Values estimated by a neural network.

When TiCo₇Si₃ (space group No. 139) is calculated with ML-r2SCAN, the absolute spin polarisation at the Fermi level is 31.1 %.
When TiVMnC (space group No. 129) is calculated with ML-PBEsol, the absolute spin polarisation at the Fermi level is 3.1 %.
We ran ML-r2SCAN on Ta₁₅Mn₂Fe₂₁Si₂₄As₆ (space group No. 225) and found that its absolute spin polarisation at the Fermi level is 1.5 %.
We ran ML-r2SCAN on Y5Sc4Fe4 (space group I4/m) and found that its absolute spin polarisation at the Fermi level is 0.5 %.